These calculated values have been blurred a little, so none is exact

{"compound": "zircon-type ZrSiO4", "system": "pair made of substitutional lanthanum on the zirconium site and substitutional yttrium on the zirconium site (La_Zr–Y_Zr)", "method": "approximate HSE06", "binding energy E_b for La_Zr[0] + Y_Zr[0] → (La_Zr-Y_Zr)[0] (energy released on pairing) [eV]": -0.1}
{"compound": "Si", "system": "pair made of tin on a lattice site and interstitial nitrogen (Sn_Si–N_i)", "method": "approximate HSE06", "binding energy E_b for neutral defects (energy released on pairing) [eV]": 0.46}
{"compound": "hexagonal BN", "system": "pair made of substitutional beryllium on the boron site and a boron vacancy (Be_B–V_B)", "method": "approximate HSE06", "remark": "Be_B–v_B(-4) may not be converged; Be_B–v_B can rearrange into a lower defect; v_B(-3) may not be converged; v_B can rearrange into a lower defect", "binding energy E_b for Be_B[-1] + V_B[-3] → (Be_B-V_B)[-4] (energy released on pairing) [eV]": -1.41}
{"compound": "zinc-blende GaP", "space_group": "F-43m", "system": "Zn on Ga's site next to interstitial H", "method": "approximate HSE06", "binding energy E_b for Zn_Ga[-1] + H_i[-1] → (Zn_Ga-H_i)[-2] (energy released on pairing) [eV]": -0.46}
{"compound": "CdTe (cadmium telluride)", "system": "tellurium divacancy (V_Te–V_Te)", "method": "approximate HSE06", "binding energy E_b for V_Te[0] + V_Te[+2] → (V_Te-V_Te)[+2] (energy released on pairing) [eV]": 0.01}
{"compound": "baddeleyite-type HfO2", "system": "pair made of substitutional carbon on the oxygen site and substitutional lanthanum on the hafnium site (C_O–La_Hf)", "method": "approximate HSE06", "binding energy E_b for C_O[-1] + La_Hf[-1] → (C_O-La_Hf)[-2] (energy released on pairing) [eV]": 0.2}
{"compound": "AlN (aluminum nitride)", "system": "pair made of substitutional oxygen on the nitrogen site and a nitrogen self-interstitial (O_N–N_i)", "method": "approximate HSE06", "remark": "O_N–N_i(+2) is lower with its parts further apart; the host may rearrange around O_N–N_i(+2)", "binding energy E_b for O_N[+1] + N_i[+1] → (O_N-N_i)[+2] (energy released on pairing) [eV]": -1.44}
{"compound": "2H-MoS2", "space_group": "P63/mmc", "system": "interstitial H next to interstitial H", "method": "approximate HSE06", "binding energy E_b for H_i[0] + H_i[0] → (H_i-H_i)[0] (energy released on pairing) [eV]": 2.05}
{"compound": "wurtzite GaN", "space_group": "P63mc", "system": "F on N's site next to a vacancy of Ga", "method": "approximate HSE06", "binding energy E_b for F_N[+2] + V_Ga[-3] → (F_N-V_Ga)[-1] (energy released on pairing) [eV]": 3.9}
{"compound": "ordered Hf0.5Zr0.5O2", "space_group": "Pc, no. 7", "system": "pair made of substitutional strontium on the hafnium site and substitutional tantalum on the hafnium site (Sr_Hf–Ta_Hf), ordered alloy structure", "method": "approximate HSE06", "binding energy E_b for Fermi level in the middle of the gap (energy released on pairing) [eV]": 0.68}
{"compound": "ZnO (zinc oxide)", "system": "pair made of substitutional silver on the zinc site and substitutional aluminum on the zinc site (Ag_Zn–Al_Zn)", "method": "approximate HSE06", "binding energy E_b for Fermi level at the valence band maximum (energy released on pairing) [eV]": -0.36}
{"compound": "tetragonal SrTiO3", "system": "pair made of substitutional magnesium on the titanium site and a strontium vacancy (Mg_Ti–V_Sr)", "method": "approximate HSE06", "remark": "sensitive to the host's soft mode; the perfect host can distort, which the reference lacks; Mg_Ti–v_Sr(-4) may not be converged", "binding energy E_b for Mg_Ti[-2] + V_Sr[-2] → (Mg_Ti-V_Sr)[-4] (energy released on pairing) [eV]": -0.39}